Crystal; Symmetry; Functional; Remark; Result
NbIr₃(111) [Pm-3m] deposited on Ba₃As₁₄(010) [P2₁/c]; -; ML-r2SCAN+rVV10 with HSE06 band edges; this method failed a lab check; electron Schottky barrier 1.00 eV
AgP3O8; P21/m; ML-r²SCAN; -; r2SCAN electronic dielectric constant 2.66